crystal  symmetry  system  method  result
NaLiYb2F8  Cmcm  -  ML-r2SCAN and HSE06  static dielectric constant 9.0
Mn2Fe2SnGe  Cmmm  Fe and Ge on each other's sites, charge: 0  ML-DFT-r2SCAN  close anti-site pair energy 1.18 eV